# Estimates from a network trained on simulations for real and hypothetical materials (not simulated directly)

When melt-quenched amorphous Hf18.9Si15.5O59N6.6 is calculated with ML-r2SCAN+rVV10 (remark: a learned potential made the glass), the volumetric mass density is 6.30 g/cc.
When amorphous Zr66Y10W24 is calculated with ML-r2SCAN meta-GGA (remark: a learned potential made the glass), the volumetric mass density is 8.47 g/cc.
When melt-quenched amorphous La30.9Mg11.4O57.7 is calculated with ML-r2SCAN+rVV10 (remark: a learned potential made the glass), the volumetric mass density is 5.70 g/cc.
When melt-quenched amorphous Nb27.6Si1.1O71.3 is calculated with ML-r2SCAN+rVV10 (remark: a learned potential made the glass), the volumetric mass density is 4.03 g/cc.
When melt-quenched amorphous Ga28.2P9.4O55.5N6.9 is calculated with ML-r2SCAN+rVV10 (remark: a learned potential made the glass), the volumetric mass density is 4.35 g/cc.
We ran ML-r2SCAN+rVV10 on melt-quenched amorphous Ta24.2Pb7.6O68.2 (remark: a learned potential made the glass) and found that its volumetric mass density is 7.81 g/cc.
We ran ML-r2SCAN+rVV10 on melt-quenched amorphous germanium-selenium-sulfur (16 at.% Ge, 65 at.% Se and 19 at.% S) (remark: a learned potential made the glass) and found that its volumetric mass density is 3.79 g/cc.
When melt-quenched amorphous cobalt-arsenic-tellurium (27 at.% Co, 38 at.% As and 35 at.% Te) is calculated with ML-r2SCAN+rVV10 (remark: a learned potential made the glass), the volumetric mass density is 5.89 g/cc.
We ran ML-r2SCAN meta-GGA on amorphous hafnium-silicon-phosphorus (73 at.% Hf, 7 at.% Si and 20 at.% P) (remark: a learned potential made the glass) and found that its volumetric mass density is 12.31 g/cc.
We ran ML-r2SCAN+rVV10 on melt-quenched amorphous germanium-phosphorus-selenium (19 at.% Ge, 41 at.% P and 40 at.% Se) (remark: a learned potential made the glass) and found that its volumetric mass density is 3.76 g/cc.
When amorphous iron-silicon-boron (77 at.% Fe, 4 at.% Si and 19 at.% B) is calculated with ML-r2SCAN meta-GGA (remark: a learned potential made the glass), the volumetric mass density is 7.22 g/cc.
We ran ML-r2SCAN+rVV10 on melt-quenched amorphous germanium-arsenic-selenium-sulfur (20 at.% Ge, 17 at.% As, 55 at.% Se and 8 at.% S) (remark: a learned potential made the glass) and found that its volumetric mass density is 4.08 g/cc.
When amorphous Sn61In25Se9Ta5 oxide is calculated with ML-r2SCAN+rVV10 (remark: a learned potential made the glass), the volumetric mass density is 6.56 g/cc.
We ran ML-r2SCAN+rVV10 on a-B0.58Si0.26La0.16O1.63 (remark: a learned potential made the glass) and found that its volumetric mass density is 3.00 g/cc.
We ran ML-r2SCAN+rVV10 on melt-quenched amorphous arsenic-antimony-selenium (77 at.% As, 10 at.% Sb and 13 at.% Se) (remark: a learned potential made the glass) and found that its volumetric mass density is 4.96 g/cc.
When amorphous iron-tungsten-barium (78 at.% Fe, 13 at.% W and 9 at.% Ba) is calculated with ML-r2SCAN meta-GGA (remark: a learned potential made the glass), the volumetric mass density is 8.47 g/cc.
We ran ML-r2SCAN+rVV10 on melt-quenched amorphous W23.7La4.2O61.3N10.8 (remark: a learned potential made the glass) and found that its volumetric mass density is 6.33 g/cc.
When melt-quenched amorphous Si18.3Ca11.7Sr8.3B5.2O40.7N15.8 is calculated with ML-r2SCAN+rVV10 (remark: a learned potential made the glass), the volumetric mass density is 3.15 g/cc.
We ran ML-r2SCAN+rVV10 on melt-quenched amorphous Ge16.8Zr13.1Bi2Ti1.7O66.3 (remark: a learned potential made the glass) and found that its volumetric mass density is 4.87 g/cc.
When melt-quenched amorphous silicon-tellurium-selenium (36 at.% Si, 13 at.% Te and 51 at.% Se) is calculated with ML-r2SCAN+rVV10 (remark: a learned potential made the glass), the volumetric mass density is 3.44 g/cc.
When amorphous Zr62La22Si16 oxide is calculated with ML-r2SCAN+rVV10 (remark: a learned potential made the glass), the volumetric mass density is 5.24 g/cc.
We ran ML-r2SCAN+rVV10 on melt-quenched amorphous tin-germanium-selenium (12 at.% Sn, 65 at.% Ge and 23 at.% Se) (remark: a learned potential made the glass) and found that its volumetric mass density is 5.30 g/cc.
When melt-quenched amorphous tellurium-selenium (6 at.% Te and 94 at.% Se) is calculated with ML-r2SCAN+rVV10 (remark: a learned potential made the glass), the volumetric mass density is 4.30 g/cc.
We ran ML-r2SCAN meta-GGA on amorphous W58B26Fe6Cu10 (remark: a learned potential made the glass) and found that its volumetric mass density is 15.56 g/cc.
When amorphous Ga28In13Te59 is calculated with ML-r2SCAN+rVV10 (remark: a learned potential made the glass), the volumetric mass density is 5.48 g/cc.
When amorphous Se77Si20Sc3 oxide is calculated with ML-r2SCAN+rVV10 (remark: a learned potential made the glass), the volumetric mass density is 3.85 g/cc.
We ran ML-r2SCAN+rVV10 on melt-quenched amorphous silicon-antimony-tellurium (40 at.% Si, 28 at.% Sb and 32 at.% Te) (remark: a learned potential made the glass) and found that its volumetric mass density is 4.72 g/cc.
When melt-quenched amorphous La32.3Pb9.6O58.1 is calculated with ML-r2SCAN+rVV10 (remark: a learned potential made the glass), the volumetric mass density is 6.68 g/cc.
When melt-quenched amorphous germanium-tellurium-selenium (31 at.% Ge, 7 at.% Te and 62 at.% Se) is calculated with ML-r2SCAN+rVV10 (remark: a learned potential made the glass), the volumetric mass density is 4.25 g/cc.
We ran ML-r2SCAN+rVV10 on amorphous Hf65Zr19Si16 oxynitride with 47% N (remark: a learned potential made the glass) and found that its volumetric mass density is 8.18 g/cc.
We ran ML-r2SCAN+rVV10 on melt-quenched amorphous Al19Hf8.8Ta7.4O64.7 (remark: a learned potential made the glass) and found that its volumetric mass density is 6.30 g/cc.
We ran ML-r2SCAN meta-GGA on amorphous Ti77B17Ag6 (remark: a learned potential made the glass) and found that its volumetric mass density is 4.94 g/cc.